Machine-learning estimates, not calculations

With ML-predicted DFT-HSE06, we obtain for a complex of a magnesium dopant on a scandium site and a scandium vacancy in cubic Sc2O3 (Ia-3) a binding energy (positive if they attract) (Fermi level at the conduction band's bottom) of -0.64 eV. With ML-estimated DFT-HSE06, we obtain for a complex of a molybdenum dopant on a hafnium site and a tellurium dopant on an oxygen site in monoclinic HfO2 (P21/c) (remark: shallow levels aren't counted) a transition level above valence band (-1/-2) of 5.29 eV.